These calculated values have been blurred a little, so none is exact.

The table lists the approximate HSE06 transition level above valence band (0/-1) for the Au–F complex (Au$_{Si}$–F$_{i}$) in diamond cubic silicon (Fd-3m) as about 1.00 eV.
For a system consisting of Cu$_3$NbSe$_4$(110) on a BaB$_2$Se$_6$(001) substrate, the approximate r²SCAN+rVV10 with HSE06 band edges conduction offset (film less substrate) is -0.63 eV.
For reference, the approximate r²SCAN segregation energy (from the interior of In0.5Ga0.5P) for In$_{0.5}$Al$_{0.5}$P on In$_{0.5}$Ga$_{0.5}$P(001) with F incorporated interstitially at the interface (0.78×10¹⁴ cm⁻²) is -0.50 eV.
The approximate r²SCAN shift of the band offsets (Si0.75Ge0.25 less Si) for an interfacial Pb_Ge or Pb_Si defect in the Si$_{0.75}$Ge$_{0.25}$/Si(110) heterostructure (1.19×10¹⁴ cm⁻²) (remark: the alloy is an ordered stand-in) is about 0.0 eV.
System: Na on Ge(111); functional: approximate r²SCAN with HSE06 band edges; electron barrier: 0.43 eV.
The entry for the In–F complex (In$_{Si}$–F$_{i}$) in c-silicon records the approximate HSE06 binding energy (positive if they attract) (In_Si(-1) + F_i(+1) → In_Si–F_i(0)) as about 0.5 eV.
